Machine-learning estimates, not calculations

compound	method	remark	work of separation per unit area [J m-2]
YSe (100) [Fm-3m] on top of Ni3P (110) [I-4]	ML-estimated r²SCAN+rVV10	-	2.07
IrGe (001) [Pnma] on top of GeSb2Te4 (0001) [R-3m]	ML-estimated r²SCAN+rVV10	this method failed a lab check: work of separation	0.81
CdBr2 (0001) [P63mc] [4H polytype] on top of BaSe (100) [Fm-3m]	ML-estimated r²SCAN+rVV10	-	0.26
PtSe2 (0001) [P-3m1] on top of Ir2Si (100) [Pnma]	ML-estimated r²SCAN+rVV10	-	1.76
Fd-3m YNi2(110) on P4/mmm Sr2Nb5O9(001)	ML-estimated r²SCAN+rVV10	-	2.57
HgIn (11-20) [R-3m] on top of MgPd (110) [Pm-3m]	ML-estimated r²SCAN+rVV10	-	1.8
CuAl2 (101) [I4/mcm] on top of Pd3Sn (100) [Pm-3m]	ML-estimated r²SCAN+rVV10	-	3.86
TiTc (110) [Pm-3m] on top of Ta5Si3 (110) [I4/mcm]	ML-estimated r²SCAN+rVV10	-	4.99